Neural-network predictions for materials that may not exist

Formula & Space group & Theory & Result \\
\hline
Ti₃GaN & Cmcm & ML-r2SCAN, quasi-harmonic to first order & r²SCAN orientation-averaged coefficient of linear thermal expansion at 300 K 7.4 ppm/°C \\
CrGa₂CuRh₂ & P4̄2₁m & ML-r2SCAN, quasi-harmonic to first order & r²SCAN orientation-averaged coefficient of linear thermal expansion at 300 K 12.1 ppm/°C \\
Rh10Be11Al5 & P4/mmm & ML-r2SCAN, quasi-harmonic to first order & r²SCAN orientation-averaged coefficient of linear thermal expansion at 300 K 8.2 ppm/°C \\
Zr3AgBiTeMo2O16 & P-1 & ML-r2SCAN & average linear thermal expansivity at T = 300 K 8.2 ppm/°C \\
FePO₄ & Pc & ML-r2SCAN, quasi-harmonic to first order & r²SCAN orientation-averaged coefficient of linear thermal expansion at 300 K 12.1 ppm/°C \\
MgFe₂O₆ & P3̄1m & ML-r2SCAN, quasi-harmonic to first order & r²SCAN orientation-averaged coefficient of linear thermal expansion at 300 K 8.9 ppm/°C \\
Y₈BiSb₇IrPt₇ & F4̄3m & ML-r2SCAN, quasi-harmonic to first order & r²SCAN orientation-averaged coefficient of linear thermal expansion at 300 K 10.0 ppm/°C \\
NiCo₃S₄ & Pmn2₁ & ML-r2SCAN, quasi-harmonic to first order & r²SCAN orientation-averaged coefficient of linear thermal expansion at 300 K 7.2 ppm/°C \\